Machine-learning estimates, not calculations

* α-Al2O3, Mn_i-Ni_i pair: estimated HSE06 neutral complex dissociation energy 0.78 eV
* α-quartz GeO2 (space group P3121), nearest-neighbour pair of Al on the Ge sublattice and the Cl-on-O substitution: estimated HSE06 binding energy in the neutral charge state 5.04 eV
* bixbyite In2O3, Be_i defect with Ca on the In sublattice as its nearest neighbour: ML-HSE06 E_B (neutral) 3.24 eV
* zinc-blende ZnTe, interstitially diffusing Zr [+1]: ML-estimated r2SCAN migration energy 1.26 eV